Estimates for ideal, clean interfaces

Compound & Theory & Remark & Work of separation [J/m²] \\
\hline
Cu2CdSiTe4(001)/NaInS2(10-14) interface & ML-predicted r2SCAN+rVV10 & - & 0.44 \\
Pm-3m LaSn3(100) on F-43m BeS(100) & ML-predicted r2SCAN+rVV10 & this method failed a lab check: work of separation & 1.5 \\
SrMoO4(001)/SiO2(001) [P4_32_12] interface & ML-predicted r2SCAN+rVV10 & - & 2.08 \\
NbC(100)/PdTe(0001) interface & ML-predicted r2SCAN+rVV10 & - & 1.92 \\
KYS2(0001)/CdF2(111) interface & ML-predicted r2SCAN+rVV10 & - & 0.35 \\
BaF2(111)/Na2O(110) interface & ML-predicted r2SCAN+rVV10 & - & 0.76 \\
Nb3B4(001)/SrCN2(01-12) interface & ML-predicted r2SCAN+rVV10 & this method failed a lab check: work of separation & 1.26 \\
LaNi2(111)/MgAu(111) interface & ML-predicted r2SCAN+rVV10 & - & 2.33 \\